Estimated by a model fitted to DFT

ML-estimated r²SCAN+rVV10 predicts that a film of TaO2(110) (P42/mnm) on La2Si2O7(001) (P21/c) (remark: this method failed a lab check: work of separation) has a work of separation of 1.4 J/m².
ML-estimated r²SCAN+rVV10 predicts that a film of Pt3Ge2(100) (Pnma) on Co(110) (Fm-3m) has a work of separation of 4.04 J/m².
ML-estimated r²SCAN+rVV10 gives a film of Mo2GaC(0001) (P63/mmc) on Rb3AuO(110) (Pm-3m) (remark: this method failed a lab check: work of separation) a work of separation of 0.57 J/m².
ML-estimated r²SCAN+rVV10 gives a film of SnO2(110) (P42/mnm) on Tl2PtCl6(110) (Fm-3m) a work of separation of 0.47 J/m².
ML-estimated r²SCAN+rVV10 predicts that I4/mmm TiAl3(101) on Cmcm ZrSi(010) has a work of separation of 2.9 J/m².
ML-estimated r²SCAN+rVV10 gives a film of Y3Ge4(001) (Cmcm) on PdHg(111) (P4/mmm) a work of separation of 2.62 J/m².
ML-estimated r²SCAN+rVV10 predicts that a film of TaS2(0001) (P63/mmc) on Er(0001) (P63/mmc) has a work of separation of 3.25 J/m².
ML-estimated r²SCAN+rVV10 predicts that a film of NaMgF3(010) (Pnma) on AlP(110) (F-43m) has a work of separation of 0.75 J/m².
ML-estimated r²SCAN+rVV10 gives In(101) in contact with molybdenum disilicide-structured MoSi2(101) (remark: this method has passed no lab check, and failed one on pairs that react) a work of separation of 1.7 J/m².
ML-estimated r²SCAN+rVV10 gives a film of KH(110) (Fm-3m) on SrZrO3(110) (Pm-3m) a work of separation of 0.9 J/m².
ML-estimated r²SCAN+rVV10 gives Pm-3m SrHg(100) on P-31m BaSb2O6(10-12) (remark: this method failed a lab check: work of separation) a work of separation of 2.66 J/m².
ML-estimated r²SCAN+rVV10 gives P63/mmc V2GaC(0001) on Pm-3m LaMg(100) a work of separation of 2.74 J/m².